# Approximate values from a learned model for real and hypothetical materials (not first-principles results)

Calculations on Ni$_3$SiO$_5$ (P2$_1$/m) with ML-r²SCAN+U yield a hole mass of 3.7 m_e.
With ML-r²SCAN, we obtain for NdTmS$_3$ (P2$_1$/m) a hole mass of 0.73 m_e.
With ML-r²SCAN+U, we obtain for Ni$_{29}$Ir$_2$O$_{32}$ (C2/m) a hole mass of 5.0 m_e.
Calculations on Y$_4$Ag$_2$B$_2$Te$_5$Se$_5$ (P2$_1$/c) with ML-HSE06 with spin-orbit coupling where it matters, averaged at 300 K, over all directions yield a mean hole mass in HSE06 of 0.50 mₑ.